## Al2GeTe(110) surface (space group I-42d)
ML-RPBE results
Ead of H using RPBE: 0.06 eV

## Sn2MoO6 (space group P-1)
ML-r²SCAN+U and HSE06 results
static dielectric constant: 18.8

## amorphous Al50Ta30Si10Sr10 oxide
ML-r2SCAN meta-GGA results
remark: a learned potential made the glass
ΔEf: -3.09 eV/atom

## WAl/a-Al2O3
ML-r2SCAN meta-GGA results
remark: a learned potential made the glass; this method failed a lab check
WF_eff: 3.76 eV

## AlP0.6875Sb0.3125/Al0.5Ga0.5As0.9375Sb0.0625 on GaP0.625Sb0.375(001)
ML-HSE06 with spin–orbit coupling results
remark: this method failed a lab check
CBO (second layer − the first layer): 0.41 eV

## ScMoB4 (space group Pmma), (011) surface
ML-r2SCAN meta-GGA results
work function Φ: 4.01 eV

## K5Hg6Te2RhF14(0001) surface (space group R-3), from the bulk band edges
ML-HSE06 hybrid DFT results
E_vac − E_VBM: 5.26 eV

## BaLaIrGa(010) surface (space group Pmmn)
ML-r²SCAN+rVV10 results
surface energy γ: 0.41 J m-2

## AgAlGeSe4 (space group P-1)
ML-r2SCAN meta-GGA results
static dielectric constant: 8.9

## Ge3Sb13Te84 glass
ML-r²SCAN with HSE06's shift results
remark: a learned potential made the glass; this method failed a lab check
estimated Tauc optical gap: 0.48 eV

## ScAlO3 (space group Cmcm), O vacancy
ML-r²SCAN with HSE06 band edges results
remark: further charges may be stable
(+/0) CTL above the VBM: 3.77 eV

## β-Al0.5Ga1.5O3/β-AlIn0.5Ga0.5O3 on β-Ga2O3(010)
an ML model of a dielectric-dependent hybrid with spin–orbit coupling results
remark: this method failed a lab check
VBO (first layer − the second layer): 0.12 eV

## SrWO4 (space group I41/a), (114) surface
ML-r²SCAN+rVV10 results
surface energy γ: 0.80 J m-2

## Co2Si on GaSb(001)
ML-r2SCAN meta-GGA results
energy per unit interface area: 1.46 J m-2

## ZrTaN2 (space group P6_3/mmc)
ML-r2SCAN meta-GGA results
estimated electronic band gap: 0.00 eV

## MnCrSi4O10 (space group P4/ncc)
ML-r²SCAN+U and HSE06 results
electronic part of the relative permittivity (εel): 2.58

## Mg2ZrS4 (space group Cmcm)
ML-vdW-DF-cx results
formation energy: -1.51 eV/atom

## Na2ZrO3 (space group Fddd)
ML-r2SCAN meta-GGA results
formation energy: -2.82 eV/atom

## Hf2P2S6 (space group Pc)
ML-r2SCAN meta-GGA results
remark: without LO-TO splitting
highest-frequency Γ mode without LO–TO splitting: 577 cm^-1

## AgAlS2(101)/WC(10-10) interface
ML-r²SCAN+rVV10 results
remark: this method failed a lab check
work of separation: 1.32 J m-2

## Hf2TiN3 (space group P63mc)
ML-r2SCAN meta-GGA results
bulk elastic modulus: 269 GPa

## 39CaO·39SnO2·14Al2O3·7.9In2O3 glass
ML-r²SCAN+rVV10 results
remark: a learned potential made the glass
material density: 4.84 g/cm3

## LaGaO3(100) (orthorhombic perovskite type)–Au(001) interface
ML-r²SCAN+rVV10 with HSE06 band edges results
n-type Schottky barrier height: 2.49 eV

## Si/SiGe (Ge content 28.125%) (substrate: Si0.875Sn0.125(110))
ML-HSE06 with spin–orbit coupling results
remark: this method failed a lab check
CBO (second layer − the first layer): 0.17 eV

## solid solution of gallium in cobalt at a temperature of 650 K
ML-r2SCAN meta-GGA results
ΔG_seg at grain boundaries: -0.20 eV

## RbTaV2O8 (space group Pnma)
ML-r2SCAN meta-GGA results
remark: without LO-TO splitting
highest-frequency Γ mode without LO–TO splitting: 1066 cm^-1

## LaP(100)/HoMg(100) interface
ML-r²SCAN+rVV10 results
remark: this method failed a lab check
work of separation: 1.66 J m-2

## GaRh3Te2Se3 (space group P212121), neutral Te vacancy, Te-rich
ML-r²SCAN+rVV10 results
formation enthalpy: 3.30 eV

## 41ZrO2·33BaO·26HfO2 glass
ML-r²SCAN with HSE06's shift results
remark: a learned potential made the glass; this method failed a lab check
estimated Tauc optical gap: 5.29 eV

## ZnLa2O4 (space group Cmce)
ML-HSE06 hybrid DFT results
formation energy: -2.90 eV/atom

## amorphous Ni89Al11 oxynitride with 20% N
ML-r2SCAN meta-GGA results
remark: a learned potential made the glass
static relative permittivity: 13.1

## HfTiInN (space group P-3m1), (10-13) surface
ML-r²SCAN+rVV10 results
work function Φ: 3.98 eV